Estimates from a network trained on simulations for possibly hypothetical materials

crystal & symmetry & case & method & result \\
\hline
K$_3$TaSe$_4$ & Pnma, no. 62 & 300 K & ML-r²SCAN+rVV10 & isotopically pure lattice thermal conductivity 0.4 W/(m K) \\
copper containing dissolved gold at 550 kelvin & - & - & ML-DFT-r2SCAN & free energy of segregation to grain boundaries -0.3 eV \\